Estimated by a model fitted to DFT

With ML-r2SCAN+rVV10, we obtain for ScNi2(111) covered by Ag(100) a work of separation of 2.61 J/m².

With ML-r2SCAN+rVV10, we obtain for Cu2SiS3(010) covered by AuSn(0001) (remark: this method failed a lab check: work of separation) a work of separation of 1.04 J/m².

Calculations on C2/m TaTe2(20-1) on P63/mmc Er(0001) with ML-r2SCAN+rVV10 yield a work of separation of 2.2 J/m².

With ML-r2SCAN+rVV10, we obtain for P6/mmm SrPd5(10-10) on R-3m MgB9N(10-11) (remark: this method failed a lab check: work of separation) a work of separation of 3.47 J/m².

With ML-r2SCAN+rVV10, we obtain for Co2Si(100) covered by β-W(100) a work of separation of 6 J/m².

Calculations on P6/mmm TiB2(10-12) on I4/mmm Sr4P2O(001) with ML-r2SCAN+rVV10 (remark: this method failed a lab check: work of separation) yield a work of separation of 1.59 J/m².

Calculations on Hf2Ge(112) covered by NbIr3(110) with ML-r2SCAN+rVV10 yield a work of separation of 5.03 J/m².

Calculations on SrSb2O6(11-20) covered by Ti3SiC2(0001) with ML-r2SCAN+rVV10 (remark: this method failed a lab check: work of separation) yield a work of separation of 5.1 J/m².